| compound | space group | system | theory | remark | E_vac − E_VBM [eV] |
|---|---|---|---|---|---|
| ThCu3Te4 | No. 215 | (100) surface plane | ML-r²SCAN+rVV10 | - | 4.77 |
| NaSrP14 | P2/m | (001) surface | ML-r²SCAN | - | 4.31 |
| TaSnScO6 | No. 102 | (110) surface plane | ML-r²SCAN | - | 7.61 |
| Al2Mo3O12 | R-3c | (0001) surface | ML-r²SCAN | - | 8.63 |
| NdSI | Pca21 | (010) surface | ML-r²SCAN+rVV10 | 4f levels left out | 6.56 |
| AlK4Br3Cl4 | No. 173 | (10-10) surface plane | ML-r²SCAN+rVV10 | - | 5.93 |
| Pu4CeO10 | No. 139 | (105) surface plane | ML-r²SCAN | - | 5.35 |
| SrTiInHgO5 | P-421c | (102) surface | ML-r²SCAN | - | 5.18 |